Estimated by a model fitted to DFT

monoclinic zirconium dioxide, niobium–zirconium defect pair (NbZr–ZrO) by ML-predicted HSE06 hybrid DFT (remark: shallow levels aren't counted) → ε(+/0) − E_v 3.84 eV
4H-silicon carbide, phosphorus–lithium defect pair (P_C–Li_i) by estimated HSE06 hybrid DFT (remark: shallow levels aren't counted) → ε(2+/0) − E_v 2.51 eV